ML estimates for possibly hypothetical materials (not calculations)

[ML-r2SCAN] tetragonal Pd3AgAl12Sc16 (No. 123): imaginary part of the interband dielectric function at 1 eV = 29.4
[ML-r2SCAN] Y14TiAs4Rh2S11 (P1): imaginary part of the interband dielectric function at 1 eV = 17.5
[ML-r2SCAN] orthorhombic Ni4Co2Ge3 (No. 38): imaginary part of the interband dielectric function at 1 eV = 39.0
[ML-r2SCAN] cubic Mn3Cr2SiC (No. 227): imaginary part of the interband dielectric function at 1 eV = 34.2
[ML-r2SCAN] rhombohedral SnZnMg6Ba2 (No. 166): imaginary part of the interband dielectric function at 1 eV = 33.1
[ML-r2SCAN] tetragonal CuPrSb2 (No. 129): imaginary part of the interband dielectric function at 1 eV = 14.2
[ML-r2SCAN] ScTi4Ag2Sb (P2/c): imaginary part of the interband dielectric function at 1 eV = 35.8
[ML-r2SCAN] Mn3CoNiAg2Ir2Ru3 (I4/mmm): imaginary part of the interband dielectric function at 1 eV = 56
[ML-r2SCAN] Sc2Pd (Fm-3m): imaginary part of the interband dielectric function at 1 eV = 27.1
[ML-r2SCAN] monoclinic Al2Zr2La3Se2S4 (No. 8): imaginary part of the interband dielectric function at 1 eV = 14.9
[ML-r2SCAN] monoclinic Ni11Nb3Sc2Hf (No. 6): imaginary part of the interband dielectric function at 1 eV = 52.2
[ML-r2SCAN] cubic LaTeAgAl (No. 216): imaginary part of the interband dielectric function at 1 eV = 19.9
[ML-r2SCAN] tetragonal InPdHf (No. 139): imaginary part of the interband dielectric function at 1 eV = 29.6
[ML-r2SCAN] trigonal Al2Pd2MgLi (No. 164): imaginary part of the interband dielectric function at 1 eV = 12.7
[ML-r2SCAN] ZrMn3Cu2 (P6/mmm): imaginary part of the interband dielectric function at 1 eV = 39.8
[ML-r2SCAN] tetragonal Cu2YbSi2 (No. 139): imaginary part of the interband dielectric function at 1 eV = 25.6
[ML-r²SCAN+rVV10] rhombohedral Dy4S3 (No. 166): imaginary part of the interband dielectric function at 1 eV = 36.5
[ML-r2SCAN] tetragonal Pd5BSe (No. 123): imaginary part of the interband dielectric function at 1 eV = 34.9
[ML-r2SCAN] hexagonal Tl2La (No. 194): imaginary part of the interband dielectric function at 1 eV = 48.5
[ML-r2SCAN] Mg2PdSi (P21/m): imaginary part of the interband dielectric function at 1 eV = 22.1
[ML-r2SCAN] MgHf2Ga2 (P4/mbm): imaginary part of the interband dielectric function at 1 eV = 34.9
[ML-r2SCAN] monoclinic MoTa3Zr (No. 8): imaginary part of the interband dielectric function at 1 eV = 42.7
[ML-r2SCAN] orthorhombic MnCu2Pt (No. 59): imaginary part of the interband dielectric function at 1 eV = 29.8
[ML-r2SCAN] orthorhombic Sr2Sb3Mg2 (No. 65): imaginary part of the interband dielectric function at 1 eV = 2.32
[ML-r2SCAN] orthorhombic CuGe2P3 (No. 44): imaginary part of the interband dielectric function at 1 eV = 2.41
[ML-r2SCAN] hexagonal Pt6Sb2P (No. 189): imaginary part of the interband dielectric function at 1 eV = 26.1
[ML-r2SCAN] orthorhombic Sn4Rh2SrBa (No. 38): imaginary part of the interband dielectric function at 1 eV = 21.6
[ML-r2SCAN] orthorhombic In5Ir6Ti (No. 65): imaginary part of the interband dielectric function at 1 eV = 25.0
[ML-r2SCAN] trigonal Hg4TiHf3 (No. 156): imaginary part of the interband dielectric function at 1 eV = 33.2
[ML-r²SCAN+rVV10] rhombohedral Mg3AsTe (No. 160): imaginary part of the interband dielectric function at 1 eV = 1.20
[ML-r2SCAN] tetragonal Cu3Zn3Zr5Mg (No. 119): imaginary part of the interband dielectric function at 1 eV = 38.9
[ML-r2SCAN] tetragonal GaCr2LaSb (No. 129): imaginary part of the interband dielectric function at 1 eV = 20.4